## Sr6TeO2S3 [C2/m, No. 12], at 300 kelvin
ML-r²SCAN+rVV10 results
isotopically pure lattice thermal conductivity: 2.9 W/(m K)

## YAlTeO6 [P312, No. 149], at 300 kelvin
ML-r²SCAN results
isotopically pure lattice thermal conductivity: 13 W/(m K)

## Ba4OBr6 [P6_3mc, No. 186], at 300 kelvin
ML-r²SCAN+rVV10 results
isotopically pure lattice thermal conductivity: 0.7 W/(m K)

## ThTa3S6 [P6322], temperature: 300
ML-r²SCAN+rVV10 results
mean lattice thermal conductivity with one isotope of each element at 300 K by the Boltzmann equation in r2SCAN: 13 W/(m K)

## potassium silver zirconium sulfide (KAgZrS3) [Cmcm, No. 63], at 300 kelvin
ML-r²SCAN results
isotopically pure lattice thermal conductivity: 1.5 W/(m K)

## MnZrF6 (manganese hexafluorozirconate) [Fm-3m, No. 225], at 300 kelvin
ML-r²SCAN+U+rVV10 results
isotopically pure lattice thermal conductivity: 2.3 W/(m K)

## ordered LiIn0.75Ga0.25S2 [P2_1, No. 4], at 300 kelvin
ML-r²SCAN+rVV10 results
isotopically pure lattice thermal conductivity: 6 W/(m K)

## lithium zinc phosphide (Li10ZnP4) [P-43m, No. 215], at 300 kelvin
ML-r²SCAN results
isotopically pure lattice thermal conductivity: 2.9 W/(m K)

## TiAs3O6 [R-3, No. 148], at 300 kelvin
ML-r²SCAN+U results
isotopically pure lattice thermal conductivity: 2.4 W/(m K)

## Ca3(PO4)2 [R-3], temperature: 300
ML-r²SCAN results
mean lattice thermal conductivity with one isotope of each element at 300 K by the Boltzmann equation in r2SCAN: 1.5 W/(m K)

## radium bismuth oxide (Ra3Bi4O9) [R3, No. 146], at 300 kelvin
ML-r²SCAN results
isotopically pure lattice thermal conductivity: 0.6 W/(m K)

## BeGaAsTe [R3m, No. 160]
ML-r²SCAN+rVV10 results
mean lattice thermal conductivity with one isotope of each element at 300 K by the Boltzmann equation in r2SCAN: 48 W/(m K)

## Sn10(F2)(AsF4)6 [Cmcm, No. 63], at 300 kelvin
ML-r²SCAN results
isotopically pure lattice thermal conductivity: 0.6 W/(m K)

## Zn2CeTeSeS [C2/m, No. 12], at 300 kelvin
ML-r²SCAN results
isotopically pure lattice thermal conductivity: 2.0 W/(m K)

## GaNi2BO5 [P2_1, No. 4], temperature: 300
ML-r²SCAN results
mean lattice thermal conductivity with one isotope of each element at 300 K by the Boltzmann equation in r2SCAN: 10 W/(m K)

## Cu2GaBSe4 [I-4, No. 82]
ML-r²SCAN results
mean lattice thermal conductivity with one isotope of each element at 300 K by the Boltzmann equation in r2SCAN: 6 W/(m K)

## strontium bismuth aluminum oxide (Sr2BiAlO6) [Fm-3m, No. 225], at 300 kelvin
ML-r²SCAN results
isotopically pure lattice thermal conductivity: 4 W/(m K)

## ordered SiTe0.5Se1.5 [C2, No. 5], temperature: 300
ML-r²SCAN+rVV10 results
mean lattice thermal conductivity with one isotope of each element at 300 K by the Boltzmann equation in r2SCAN: 5 W/(m K)

## CdSbO2Br [C2/m], at 300 K
ML-r²SCAN+rVV10 results
isotopically pure lattice thermal conductivity: 2.3 W/(m K)

## BaCaMgSi2O7 [P2_1, No. 4], at 300 kelvin
ML-r²SCAN results
isotopically pure lattice thermal conductivity: 1.6 W/(m K)

## Pb3SnTe4 [R3m]
ML-r²SCAN+rVV10 results
mean lattice thermal conductivity with one isotope of each element at 300 K by the Boltzmann equation in r2SCAN: 1.1 W/(m K)

## Al3In3Cu6Te4S8 [P-1, No. 2], temperature: 300
ML-r²SCAN results
mean lattice thermal conductivity with one isotope of each element at 300 K by the Boltzmann equation in r2SCAN: 2.1 W/(m K)

## MgSc2SiN4 [I-42m], temperature: 300
ML-r²SCAN results
mean lattice thermal conductivity with one isotope of each element at 300 K by the Boltzmann equation in r2SCAN: 40 W/(m K)

## lanthanum scandium oxide (La3ScO6) [R-3, No. 148]
ML-r²SCAN results
mean lattice thermal conductivity with one isotope of each element at 300 K by the Boltzmann equation in r2SCAN: 6 W/(m K)

## silver copper tantalum telluride (Ag3Cu3Ta2Te8) [R3m, No. 160], temperature: 300
ML-r²SCAN results
mean lattice thermal conductivity with one isotope of each element at 300 K by the Boltzmann equation in r2SCAN: 1.9 W/(m K)

## calcium scandium aluminum selenide (Ca2ScAlSe5) [R3m, No. 160], at 300 kelvin
ML-r²SCAN results
isotopically pure lattice thermal conductivity: 3.1 W/(m K)

## K10Hf3Ge5Os2O25 [P4/nmm, No. 129]
ML-r²SCAN results
mean lattice thermal conductivity with one isotope of each element at 300 K by the Boltzmann equation in r2SCAN: 2.7 W/(m K)

## Zn3SeS2 [Cmc2_1, No. 36], temperature: 300
ML-r²SCAN results
mean lattice thermal conductivity with one isotope of each element at 300 K by the Boltzmann equation in r2SCAN: 20 W/(m K)

## HfTl4MoSe4O3 [P4/mmm, No. 123]
ML-r²SCAN results
mean lattice thermal conductivity with one isotope of each element at 300 K by the Boltzmann equation in r2SCAN: 0.7 W/(m K)

## sodium scandium neptunium telluride (Na2ScNpTe4) [P2/m, No. 10]
ML-r²SCAN+rVV10 results
mean lattice thermal conductivity with one isotope of each element at 300 K by the Boltzmann equation in r2SCAN: 2.2 W/(m K)

## Y4Sc2Br6N3Cl3 [Pbcn, No. 60], at 300 kelvin
ML-r²SCAN results
isotopically pure lattice thermal conductivity: 1.1 W/(m K)

## W(PO4)F [C2/c, No. 15], at 300 kelvin
ML-r²SCAN+U results
isotopically pure lattice thermal conductivity: 3 W/(m K)